the junction between InAs0.25P0.75 and Al0.25Ga0.75As0.625Sb0.375 on a (001) GaAs substrate was studied in ML-HSE06+SOC (remark: this method failed a lab check), where its conduction band lineup (Al0.25Ga0.75As0.625Sb0.375 measured from InAs0.25P0.75) equals 0.57 eV.

CdSe0.125Te0.875/Hg0.625Cd0.375S0.0625Te0.9375 on CdTe(001) was studied in ML-HSE06+SOC (remark: this method failed a lab check), where its conduction band lineup (Hg0.625Cd0.375S0.0625Te0.9375 measured from CdSe0.125Te0.875) equals -0.69 eV.

the junction between Si0.3125Ge0.6875 and Si0.96875Ge0.03125 on a (001) Si substrate was studied in ML-HSE06+SOC (remark: this method failed a lab check), where its conduction band lineup (Si0.96875Ge0.03125 measured from Si0.3125Ge0.6875) equals -0.24 eV.

the junction between GaAs and In0.5625Al0.4375As0.75P0.25 on a (110) InP substrate was studied in ML-HSE06+SOC (remark: this method failed a lab check), where its conduction band lineup (In0.5625Al0.4375As0.75P0.25 measured from GaAs) equals 0.47 eV.

Within ML-HSE06+SOC, the junction between Al0.1875Ga0.8125Sb and In0.625Ga0.375As0.5Sb0.5 on a (001) InAs substrate (remark: this method failed a lab check) is found to have a conduction band lineup (In0.625Ga0.375As0.5Sb0.5 measured from Al0.1875Ga0.8125Sb) of -0.72 eV.

Within ML-HSE06+SOC, In0.1875Ga0.8125As0.9375P0.0625/In0.4375Al0.5625As0.5625Sb0.4375 on In0.625Al0.375As(001) (remark: this method failed a lab check) is found to have a conduction band lineup (In0.4375Al0.5625As0.5625Sb0.4375 measured from In0.1875Ga0.8125As0.9375P0.0625) of 0.71 eV.

GaSb/In0.9375Al0.0625As0.75P0.25 on InP(001) was studied in ML-HSE06+SOC (remark: this method failed a lab check), where its conduction band lineup (In0.9375Al0.0625As0.75P0.25 measured from GaSb) equals -0.83 eV.

Within ML-HSE06+SOC, the junction between In0.875Al0.125P and GaAs0.5Sb0.5 on a (110) InP substrate (remark: this method failed a lab check) is found to have a conduction band lineup (GaAs0.5Sb0.5 measured from In0.875Al0.125P) of 0.04 eV.